Surrogate-model predictions

compound; symmetry; case; theory; remark; result
4H-SiC; P63mc; nearest-neighbor pair of an extra, interstitial hydrogen atom and bismuth substituting for carbon; surrogate HSE06; -; neutral-state association energy 2.63 eV
ZnTe; F-43m; Sb in interstitial configuration with charge +1, zinc-blende; ML-estimated r2SCAN; -; long-range migration barrier 0.63 eV
monoclinic ZrO2; -; single S atom replacing O with one W atom in place of a host Zr atom as its nearest neighbour; surrogate HSE06; -; neutral-state association energy 0.49 eV
α-quartz SiO2; P3221; substitutional Se on the O site with Al substituting for Si as its nearest neighbour; estimated HSE06; -; neutral binding energy 2.06 eV
HfO2; Pca21; substitutional S on the O sublattice next to a Ti_Hf substitution; ML-predicted HSE06; -; binding energy (positive if they attract) (between neutral defects) 0.79 eV
zircon-type HfSiO4; -; one Sc atom in place of a host Si atom directly beside substitutional Ta on the Hf site; ML-estimated HSE06; -; binding energy (positive if they attract) (Sc_Si(-1) + Ta_Hf(-3) → Sc_Si–Ta_Hf(-4)) -0.55 eV
β-Si3N4; -; S at a N site beside a Mg atom occupying a Si site; surrogate HSE06; -; binding energy at E_F = the conduction band's bottom -0.85 eV
cubic BN; -; Re interstitial in charge state +1; ML-estimated r2SCAN; -; migration barrier 2.13 eV
hexagonal GaN; -; nearest-neighbour configuration of In occupying one Ga site and one Fe atom in an interstitial position; ML-predicted HSE06; -; binding energy associated with In_Ga(0) + Fe_i(0) → In_Ga–Fe_i(0) 0.1 eV
diamond cubic Si; Fd-3m; first-neighbour pair formed by an interstitial N atom and an extra F atom between lattice sites; estimated HSE06; -; binding energy of the 0 complex 2.15 eV
cuprite Cu2O; -; Ge-on-Cu substitution and a single Ti atom replacing Cu side by side; surrogate HSE06; -; binding energy, neutral complex from neutral partners 0.68 eV
rhombohedral LaAlO3; R-3c; Mo on Al's site next to Na on Al's site; ML-estimated HSE06; -; pair binding energy at total charge +3 0.21 eV
wurtzite AlN; -; Na at an Al site paired with a Sc_Al substitution; ML-estimated HSE06; -; binding energy with the Fermi level at the valence band's top 0.05 eV
tetragonal SrTiO3; -; C_Sr-La_Sr complex; estimated HSE06; -; charge-conserving binding energy for C_Sr(0) + La_Sr(+1) → C_Sr–La_Sr(+1) 0.09 eV
litharge-type SnO; -; C in place of one O atom next to F replacing an O atom; surrogate HSE06; -; binding energy (positive if they attract) (between neutral defects) 0.11 eV
beta-Ga2O3; -; fluorine on the oxygen site next to strontium at a gallium site; estimated HSE06; shallow levels aren't counted; +1/0 ionization level above the VBM 0.57 eV